According to ML-DFT (r2SCAN), Au3Ti on amorphous ZrO2 with 4.5 O/nm² between them (remark: a learned potential made the glass) has an unrelaxed W$_{ad}$ of 3.70 J/m².

According to ML-r²SCAN+rVV10 with HSE06 band edges, Y on Mg's site in AgMg2YSe4 [I-42m] (in the growth that favours it most) (remark: further charges may be stable) has an energy of defect formation with the Fermi level at the gap centre of 1.22 eV.

At the ML-r²SCAN+rVV10 level, amorphous (HfO$_{2}$)$_{0.718}$(Al$_{2}$O$_{3}$)$_{0.282}$ (remark: a learned potential made the glass) shows a mass density (ρ) of 7.25 g/cc.

According to an ML model of the study of adsorption in HSE06+D4 (starting from r²SCAN+rVV10's structures), the (0001) TlErTe$_{2}$ surface [R$\bar{3}$m] has a ΔE$_{ads}$(CO) at the HSE06-D4 level of -0.26 eV.

At the ML-r²SCAN+rVV10 level, Fm-3m K2SiF6(110) on R-3m CdCN2(01-12) (remark: this method failed a lab check) shows a W$_{sep}$ of 0.35 J/m².

At the ML-r²SCAN+rVV10 level, C$_{19}$H$_{19}$BiRu [Fmm2] shows an effective hole mass of 11.0 m_0.

According to ML-DFT (r2SCAN), the ErZn$_{12}$/6H-SiC (0001) interface has an interface energy per unit area of 1.88 J/m².

At the ML-HSE06 with spin–orbit coupling level, Cd0.5Mg0.5S0.625Se0.375/Al0.125Ga0.875As0.125Sb0.875 on InAs(110) (remark: this method failed a lab check) shows a conduction-band offset (second layer minus the first layer) of 0.35 eV.